ML estimates for possibly hypothetical materials (not calculations).

RbMnI₃ (P1̄) / ML-GW (G0W0 from r2SCAN) / predicted E_gap: 5.02 eV